| Compound | Functional | Interface energy [J/m²] |
|---|---|---|
| AlN(000$\bar{1}$) covered by Gd$_{3}$Si$_{5}$ | ML-r²SCAN | 1.4 |
| β-Ga$_{2}$O$_{3}$(100) covered by Zr$_{2}$Si | ML-r²SCAN | -2.9 |
| GaN(10$\bar{1}$0) covered by Pt$_{3}$In | ML-r²SCAN | 1.2 |
| AlP(001) covered by Zn | ML-r²SCAN | 0.7 |
| SiGe(110) covered by Ti$_{2}$N | ML-r²SCAN | 1.1 |
| RhBi on AlGaN2(10-10) | ML-r²SCAN | 2.0 |
| AlN(10$\bar{1}$0) covered by LaGa$_{2}$ | ML-r²SCAN | 1.8 |
| TaSn2 on InGaAs2(110) | ML-r²SCAN | 0.8 |
| Ge(001) covered by Zr$_{3}$Au | ML-r²SCAN | -0.6 |
| α-Ga$_{2}$O$_{3}$(11$\bar{2}$0) covered by Ni$_{3}$Sn$_{4}$ | ML-r²SCAN | 1.2 |
| GaP(001) covered by Pd$_{2}$Ge | ML-r²SCAN | 1.0 |
| InGaAs$_{2}$(001) covered by PdNi | ML-r²SCAN | 0.0 |
| AlAs(001) covered by Nb | ML-r²SCAN | 0.5 |
| ZnS(110) covered by Sc | ML-r²SCAN | -3.4 |
| InAlP$_{2}$(110) covered by Pt$_{2}$Si | ML-r²SCAN | 0.7 |
| AlP(110) covered by ScZn | ML-r²SCAN | -0.3 |